compound & symmetry & system & method & remark & result \\
\hline
tetragonal Sr2Pt4BSi3 & P-4m2 & - & ML-DFT-r2SCAN & - & lowest unscreened intraband plasma energy over electric-field directions 2.4 eV \\
orthorhombic CaZnO2 & Pnma & O(i) center, in the growth that favours it most & ML-r²SCAN with HSE06 band edges & further charges may be stable & E_f(q = 0, EF = E_VBM) 2.2 eV \\
SrLu2AlCu7Ni & P63/mmc & - & ML-DFT-r2SCAN & - & mean atomic volume 16 Å³/atom \\
tetragonal TcCl & I41/amd & - & ML-r²SCAN+rVV10 & - & universal anisotropy 7 \\
monoclinic Fe2MoO6 & C2/c & - & ML-r²SCAN+U & - & Weiss temperature -557 K \\
tetragonal Rb3Cd2F7 & I4/mmm & - & ML-r²SCAN shifted to the HSE06 gap & - & Abbe number (νd) 76 \\
hexagonal Lu5Zr2Ag3Ge & P63/mcm & - & ML-DFT-r2SCAN & - & theoretical density 10 g/cc \\
tetragonal Co9Si4Al2 & I-42m & - & ML-DFT-r2SCAN & - & C33 348 GPa \\
orthorhombic Mn5Nb3W3S11 & Pmc21 & - & ML-DFT-r2SCAN & - & magnetic moment per atom 0.00 μB per atom \\
monoclinic C14H10MnN6Fe & C2/m & - & ML-r²SCAN+rVV10 and HSE06 & - & maximum IR mode intensity 954 km/mol \\
rhombohedral Ra3CaPtO6 & R-3c & - & ML-DFT-r2SCAN & - & universal anisotropy 0.23 \\
tetragonal SrAgIn5 & P4/mmm & - & ML-DFT-r2SCAN & - & (ρλ)_max (worst transport axis) 15 ×10⁻¹⁶ Ω m² \\